Rough figures, taken from calculations and perturbed at random.

The approximate r2SCAN+rVV10 with HSE06 band edges data give the conduction band offset E_c(WSi2N4) − E_c(PtS2) for a WSi2N4/PtS2 heterobilayer as about 1.47 eV.
In the case of P(i) migration in hexagonal ZnO (P6_3mc, wurtzite, +3 charge state) (remark: In r2SCAN a form with the displaced host atom further from the guest, or the host further rearranged, lies up to 0.3 eV below the lowest compact form; At the lowest form or the saddle a carrier is only weakly bound, and spreads over much of the supercell), the energy barrier for migration within the (0 0 1) plane from approximate HSE06 is about 1.01 eV.
Approximate HSE06 puts the energy of the highest saddle point for an impurity jump for Ga-vacancy-assisted migration of Ga-site Hf in cubic GaAs (F-43m, zinc-blende, -2 charge state) at about 0.31 eV.
The predicted valence band offset E_v(MoSeS) − E_v(TiNBr) for TiNBr on MoSeS (remark: this method failed a lab check: barrier for holes), using approximate r2SCAN+rVV10 with HSE06 band edges, is 0.25 eV.
Approximate r2SCAN puts the interfacial segregation energy relative to bulk In0.5Ga0.5As for P in place of As at the interface of In0.5Al0.5As on In0.5Ga0.5As(001) (0.72×10¹⁴ per cm²) at -0.04 eV.
The predicted pair binding energy (neutral defects, energy released on pairing) for the Mg–Mg complex (Mg(Ga)–Mg(Ga)) in β-Ga2O3, using approximate HSE06, is about -0.30 eV.
For reference, the approximate PBE0 transition level ε(+2/0) measured from the VBM for Ge on Zr's site next to a vacancy of O in monoclinic ZrO2 (P21/c) is 3.47 eV.
The conduction band offset E_c(IrF3) − E_c(Lu2O3) that approximate r2SCAN+rVV10 with HSE06 band edges assigns to the R-3c IrF3(10-14)/Ia-3 Lu2O3(110) heterojunction is -1.38 eV.
For Li on Ga's site next to Li on Ga's site in wurtzite GaN (P63mc) (remark: the host may rearrange around Li_Ga–Li_Ga(0)), we find the approximate HSE06 pair binding energy (neutral defects, energy released on pairing) to be about 1.77 eV.
Within approximate r2SCAN, the three-dimensional migration energy for B(i) migration in cubic Rh (Fm-3m, fcc) comes to 1.89 eV.
At the approximate r2SCAN level, the metastable transition level ε(+1/0) measured from the VBM for the Y–Cl complex (Y(Zr)–Cl(O)) in monoclinic ZrO2 is about -0.01 eV.
Note on Fe in place of Ga or In at the interface of In0.5Ga0.5P on GaAs(001) (1.56×10¹⁴ per cm²): interfacial segregation energy relative to bulk GaAs with approximate r2SCAN is -0.22 eV.
The short answer is that the approximate r2SCAN E_seg,min for the Pd host with Cu solute at T = 750 K is about -0.4 eV.
The transition level ε(+1/0) measured from the VBM for C on O's site next to C on O's site in HfO2 (Pca21) (remark: a level of C_O–C_O may be missing), according to approximate PBE0, is 4.01 eV.
Based on approximate HSE06, the pair binding energy (neutral defects, energy released on pairing) for Mg on Ga's site next to Zn on Ga's site in β-Ga2O3 (C2/m) is estimated at 0.7 eV.
